AgGe2P3 (space group Immm) / ML-DFT (r2SCAN) / G: 43.0 GPa
ScReO4 (space group I-4m2, no. 119) / ML-DFT (r2SCAN) / G: 71 GPa
AgPuH2Cl8 (space group P-1, no. 2) / ML-r2SCAN+rVV10 / G: 6.8 GPa
AgCrO4 (space group P-1) / ML-DFT (r2SCAN) / G: 16.7 GPa
La3Ga2CrO9 (space group P2_12_12_1, no. 19) / ML-DFT (r2SCAN) / G: 85 GPa
CsCuPSe3 (space group P2_1/c, no. 14) / ML-r2SCAN+rVV10 / G: 9.4 GPa
Ba2Mg3GaSn4 (space group P-4m2, no. 115) / ML-DFT (r2SCAN) / G: 21.8 GPa
CsHf12Ga3C6Bi6 (space group P-62m, no. 189) / ML-r2SCAN+rVV10 / G: 33.6 GPa
TiVO4(NO3) (space group Pbca, no. 61) / ML-r2SCAN+rVV10 / G: 24.5 GPa
ZrNiRh2 (space group P31m) / ML-DFT (r2SCAN) / G: 82 GPa
TiIr8 (space group I4/mmm) / ML-DFT (r2SCAN) / G: 214 GPa
CaYSbS (space group P4/mmm) / ML-r2SCAN+rVV10 / G: 42.5 GPa
Sc4Fe8B8C3Se (space group I4/mmm) / ML-DFT (r2SCAN) / G: 100 GPa
Y16Mg3Zn3Cu10 (space group Pmmm, no. 47) / ML-DFT (r2SCAN) / G: 30.8 GPa
MgRuAuSb6 (space group Pca2_1, no. 29) / ML-DFT (r2SCAN) / G: 39.7 GPa
Y3Na3TiSe8 (space group R-3m, no. 166) / ML-r2SCAN+rVV10 / G: 25.4 GPa
SrMgAg2Al (space group I-4m2) / ML-DFT (PBEsol) / G: 16.2 GPa
Pt3O(OH)2I2 (space group C2/m, no. 12) / ML-DFT (r2SCAN) / G: 14.2 GPa
La3Pd2Ga (space group Cmcm) / ML-DFT (r2SCAN) / G: 14.3 GPa
Ba4Sr4Ca2C5O20 (space group P4mm, no. 99) / ML-DFT (r2SCAN) / G: 40.8 GPa
CoNi3Mo4As8 (space group P4/mmm, no. 123) / ML-DFT (r2SCAN) / G: 82 GPa
KZnF3 (space group C2/m, no. 12) / ML-DFT (r2SCAN) / G: 22.9 GPa
MnB4Mo3Pd11W (space group P3) / ML-DFT (r2SCAN) / G: 69 GPa
LiMn2Pd3 (space group Pmma, no. 51) / ML-DFT (r2SCAN) / G: 52 GPa
K2RbYH6 (space group Fm-3m) / ML-DFT (r2SCAN) / G: 11.6 GPa
NiCo3S4 (space group P-42m) / ML-r2SCAN+rVV10 / G: 32.4 GPa
Mg3HgTe4 (space group I-42m) / ML-DFT (r2SCAN) / G: 13.7 GPa
Ca5HfGa2Bi4Sb2 (space group Pmmn, no. 59) / ML-r2SCAN+rVV10 / G: 27.5 GPa
Al9Zn3Si8Ge4 (space group R-3m) / ML-DFT (r2SCAN) / G: 44.9 GPa
Zn3Cu3MoIrPt2 (space group R3m) / ML-DFT (r2SCAN) / G: 64 GPa
Ga2Co18N6O3F11 (space group C2/m) / ML-DFT (r2SCAN) / G: 37.9 GPa
HfBe4Fe4Rh2 (space group P321) / ML-DFT (PBEsol) / G: 84 GPa